All results below come from a machine-learned surrogate that estimates what the named method would give; none is a calculation or measurement. Some random noise has been added.

Property: sequential binding energy (energy with which the preformed neutral cluster holds one further neutral interstitial); system: the complex formed when an interstitial Ru atom joins a vacancy decorated with two Ga on adjacent substitutional sites in Ge; surrogate hybrid DFT (HSE06) value: 3.2 eV.
Q: What is the surrogate hybrid DFT (HSE06) trapping energy (energy released when the neutral cluster binds one more neutral interstitial) for a vacancy decorated with three In on adjacent substitutional sites in diamond cubic Si after capturing an interstitial C atom? A: 3.35 eV.
Result for the vacancy-dopant cluster Zn2PV in α-germanium, surrogate hybrid DFT (HSE06) level, total binding energy (neutral cluster relative to all its separate neutral parts, positive if bound): 3.46 eV.
We report the surrogate hybrid DFT (HSE06) interstitial binding energy (relative to the existing neutral cluster and a distant neutral interstitial, positive if bound) for Au at an interstitial site bound to a vacancy with three As on neighbouring lattice sites in α-Ge as 3.6 eV.
The short answer is that the surrogate hybrid DFT (HSE06) complex binding energy (positive = bound) for neutral defects for the gold-tungsten pair (Au_{Ge}–W_{Ge}) in zinc-blende SiGe (ordered alloy structure) is 0.46 eV.
The short answer is that the surrogate hybrid DFT (HSE06) capture energy (drop in energy on adding one neutral interstitial to the neutral cluster) for a vacancy decorated with one Sb on adjacent substitutional sites in α-Ge after capturing C at an interstitial site is 3.6 eV.
The value we adopt for the surrogate hybrid DFT (HSE06) binding energy of the complex (neutral pair from neutral constituents, energy cost of separating the pair) of the Li–F complex (Li_i–F_Si) in Si-I is 1.6 eV.
Note that the surrogate hybrid DFT (HSE06) interstitial trapping energy for a vacancy with three Mg on neighbouring lattice sites in Ge with the O interstitial attached (remark: all defects neutral) is 4.2 eV.
We consider Na on Si's site next to Y on Si's site in diamond cubic Si (Fd-3m), for which the surrogate hybrid DFT (HSE06) Eb (neutral pair from neutral constituents, energy released on pairing) is 3.1 eV.
Property: interstitial trapping energy; system: the dopant-decorated vacancy B4V in diamond-cubic Ge after capturing one W atom in an interstitial position (remark: all defects neutral); surrogate hybrid DFT (HSE06) value: 5.1 eV.
At the surrogate hybrid DFT (HSE06) level, the E_b (positive = bound) for neutral pair from neutral constituents for the complex formed by C on the Ge site and Al at an interstitial site in zincblende SiGe (F-43m, chemically ordered alloy) is 1.2 eV.
Note that the surrogate hybrid DFT (HSE06) E_b (neutral pair from neutral constituents, isolated defects minus complex) for a Ge substitutional next to an interstitial Ti atom (Ge_Si–Ti_i) in diamond cubic elemental silicon is 0.4 eV.
The surrogate hybrid DFT (HSE06) data give the pair binding energy for neutral defects (isolated defects minus complex) for the complex formed by S on a lattice site and an interstitial Sc atom (S_Si–Sc_i) in diamond cubic silicon (#227) as 1.3 eV.
With surrogate hybrid DFT (HSE06), the binding energy Eb (positive if bound) for neutral pair from neutral constituents for As substituting for Si next to Li substituting for Si in zinc-blende Si0.5Ge0.5 (F-43m, long-range-ordered alloy) is 1.4 eV.
At the surrogate hybrid DFT (HSE06) level, the interstitial binding energy (relative to the existing neutral cluster and a distant neutral interstitial, positive if bound) for an interstitial Co atom bound to a complex of one vacancy and two C on adjoining lattice sites in diamond cubic Si (No. 227) is 3.4 eV.
Surrogate hybrid DFT (HSE06) puts the pair binding energy for neutral pair from neutral constituents (positive = bound) for a nearest-neighbor Zr_Si–Sb_Si pair in zinc-blende Si0.5Ge0.5 (an ordered alloy) at about 0.7 eV.
